Machine-learning estimates, not calculations

ceria (CeO$_{2}$), interstitial vanadium atom neighboring Ga at the Ce position | surrogate hybrid DFT (HSE06) (remark: shallow levels aren't counted) | trap level E$_{t}$ − E$_{v}$ (-2/-1) 3.37 eV
monoclinic ZrO2 (P21/c), Be on Zr's site next to interstitial Ni | ML-estimated hybrid DFT (HSE06) | binding energy for (Be$_\text{Zr}$–Ni$_\text{i}$) (q = 0) formed from Be$_\text{Zr}$ (q = -2) + Ni$_\text{i}$ (q = +2) (energy cost of separating the pair) 2.38 eV
TaN (P-6m2), Zr migration by the vacancy mechanism, WC-type, on N's site, paired with a vacancy of N | surrogate DFT (r2SCAN) | migration barrier 4.68 eV
β-silicon nitride, interstitial vanadium atom neighboring Ge at the Si position | ML-hybrid DFT (HSE06) | binding energy for (Ge$_\text{Si}$–vanadium$_\text{i}$) (q = 0) formed from Ge$_\text{Si}$ (q = 0) + vanadium$_\text{i}$ (q = 0) (energy cost of separating the pair) 0.95 eV
h-BN (P63/mmc), interstitial Co next to interstitial F | ML-hybrid DFT (HSE06) | binding energy for Fermi energy at the conduction band edge (energy cost of separating the pair) 0.31 eV
α-alumina (R$\bar{3}$c), Cl$_\text{i}$-O$_\text{Al}$ | ML-hybrid DFT (HSE06) | binding energy for (O$_\text{Al}$–Cl$_\text{i}$) (q = +2) formed from O$_\text{Al}$ (q = +1) + Cl$_\text{i}$ (q = +1) (energy cost of separating the pair) 1.58 eV
rutile SnO2 (P42/mnm), S on O's site next to Sb on Sn's site | ML-estimated hybrid DFT (HSE06) (remark: shallow levels aren't counted) | trap level E$_{t}$ − E$_{v}$ (+3/+5) 0.57 eV
carbon (C) (Fd$\bar{3}$m), H$_\text{i}$-Cu$_\text{C}$ | ML-predicted hybrid DFT (HSE06) (remark: shallow levels aren't counted) | trap level E$_{t}$ − E$_{v}$ (-2/-1) 3.84 eV
zircon (ZrSiO$_{4}$), Ti$_\text{Zr}$-N$_\text{O}$ | ML-hybrid DFT (HSE06) | binding energy for neutral pair from neutral constituents (energy cost of separating the pair) 0.26 eV
GaAs (F-43m), F migration by the interstitial mechanism, zinc-blende, charge +1 | surrogate hybrid DFT (HSE06) | migration barrier 1.72 eV
aluminum nitride (AlN), C$_\text{i}$-Ag$_\text{Al}$ | surrogate hybrid DFT (HSE06) | binding energy for (Ag$_\text{Al}$–C$_\text{i}$) (q = 0) formed from Ag$_\text{Al}$ (q = -1) + C$_\text{i}$ (q = +1) (energy cost of separating the pair) 2.72 eV
monoclinic gallium oxide, interstitial vanadium atom neighboring an interstitial Cr atom | ML-predicted hybrid DFT (HSE06) | binding energy for (Cr$_\text{i}$–vanadium$_\text{i}$) (q = +1) formed from Cr$_\text{i}$ (q = 0) + vanadium$_\text{i}$ (q = +1) (energy cost of separating the pair) 0.85 eV
anatase (titanium dioxide), Mg$_\text{Ti}$-La$_\text{Ti}$ | ML-estimated hybrid DFT (HSE06) (remark: shallow levels aren't counted) | trap depth E$_{c}$ − E$_{t}$ (-3/-1) 2.21 eV
calcium fluoride (CaF$_{2}$) (Fm$\bar{3}$m), diffusion of Ca-site Re via Ca vacancies, fluorite-type, charge state +3 | ML-DFT (r2SCAN) | migration barrier 2.99 eV
monoclinic hafnium oxide, Se$_\text{O}$-Mo$_\text{Hf}$ | ML-predicted hybrid DFT (HSE06) | binding energy for (Mo$_\text{Hf}$–Se$_\text{O}$) (q = +1) formed from Mo$_\text{Hf}$ (q = +1) + Se$_\text{O}$ (q = 0) (energy cost of separating the pair) 0.48 eV
alpha-quartz silica, Sn$_\text{Si}$-Ga$_\text{Si}$ | surrogate hybrid DFT (HSE06) | binding energy for (Ga$_\text{Si}$–Sn$_\text{Si}$) (q = -1) formed from Ga$_\text{Si}$ (q = -1) + Sn$_\text{Si}$ (q = 0) (energy cost of separating the pair) -0.05 eV